{"compound": "monoclinic H9C3S2N3O", "space_group": "P21/c, no. 14", "method": "ML-r2SCAN", "shear modulus [GPa]": 6}
{"compound": "rhombohedral Hf5SiC4", "space_group": "R-3m, no. 166", "method": "ML-r2SCAN", "shear modulus [GPa]": 153}